Estimates for ideal, clean interfaces

## bcc Na(110)/orthorhombic IrSi(010)
ML-estimated r2SCAN+rVV10 results
work of interfacial separation: 1.65 J/m²